Estimates, from a fitted model

For each compound: ML-estimated shear modulus [GPa]; ML-estimated Debye temperature [K]
Bi2Hf 35.1, 189
Ni0.03Fe2.82S4 27.8, 327
Sr2.99Mg0.01Fe1.95Al0.05Si3O12 68, 581
CoDyP2 79, 430
Cu6P5 (space group C2/c) 48.1, 345
Mg2Si0.7268Ti0.0632Sn0.2Sb0.01 43.2, 483
Mg2Si0.44Ge0.275Sn0.275Bi0.01 42.2, 455
AlCo2B2 119, 684
Ce3Mn4S13 29.5, 298
Te3As10 22.8, 217
cubic Cd2Ge (space group Fm-3m, #225) 25.5, 230
Rb2CS 6.3, 147
YCo5Ni2 61, 386
Ba2Te2H8PtO14 21.4, 289
Mo2Sc 57, 352
SrAl2P2PbO11 54, 469